A fitted model's guesses for materials that may not exist:

[ML-r²SCAN] Li24CuNb7O28 (lithium copper niobium oxide) (P1, triclinic) (remark: without LO-TO splitting): highest phonon wavenumber at q = 0 (without LO–TO splitting) = 793 1/cm
[ML-r2SCAN+rVV10 with HSE06 band edges] neodymium gallate (100)/Sr3P2O8(01-12) junction (remark: 4f levels left out): valence band offset (NdGaO3 relative to Sr3P2O8) = 0.3 eV
[ML-r²SCAN] BaCaYbGdO5 (P63/mmc, hexagonal): mh = 2.9 mₑ
[ML-r²SCAN] CsCaInS3 (C2/c), neutral S vacancy, S-rich: formation energy = 2.3 eV
[ML-r2SCAN with HSE06 band edges] Ba2Y2O5 (C2/m), N on O's site (remark: further charges may be stable): (-/0) charge transition level above the VBM = 2.0 eV
[ML-HSE] BaSn5Te6 (C2/m), interstitial Te (remark: further charges may be stable): (0/+) charge transition level above the VBM = 0.1 eV
[ML-r2SCAN+rVV10] a-Sn–C (15 at.% Sn and 85 at.% C, ρ = 2.154 g/cm³) (remark: a learned potential made the glass): elastic modulus = 168 GPa
[ML-r2SCAN with HSE06 band edges] magnesium silicon arsenide (I-42d, tetragonal), vacancy on the As sublattice (VAs) (remark: further charges may be stable): (-/0) charge transition level above the VBM = 1.0 eV
[ML-r²SCAN] hafnium silicate–crystalline W3Ir interface (remark: a learned potential made the glass; this method failed a lab check): EWF = 4.6 eV
[ML-HSE06 + spin-orbit coupling] In0.0625Al0.3125Ga0.625Sb/In0.0625Ga0.9375As0.0625Sb0.9375 on GaSb(001) (remark: this method failed a lab check): conduction band offset (In0.0625Ga0.9375As0.0625Sb0.9375 relative to In0.0625Al0.3125Ga0.625Sb) = -0.4 eV
[ML-DD-r2SCANH with spin-orbit coupling] SrAl(BO3)F2 (P21, monoclinic): predicted E_gap = 10.3 eV
[ML-r²SCAN] Ba3La3Ga4Sn4Au2 (P-4m2): bulk modulus B = 49 GPa
[ML-r²SCAN] MnBO3 (001) surface (P-1, triclinic): VBM depth below vacuum = 6.5 eV
[ML-r2SCAN+rVV10] Sc4SbO4 (110) surface (I213, cubic): E_vac − EF = 3.2 eV
[ML-HSE06 + spin-orbit coupling] interface of In0.8125Al0.1875As0.1875P0.8125 with Al0.4375In0.5625As grown on InP(001) (remark: this method failed a lab check): valence band offset (In0.8125Al0.1875As0.1875P0.8125 relative to In0.5625Al0.4375As) = -0.2 eV
[ML-HSE] Ac2S6O21 (P-1, triclinic), vacancy on the O sublattice (VO) (remark: further charges may be stable): (-/0) charge transition level above the VBM = 5.1 eV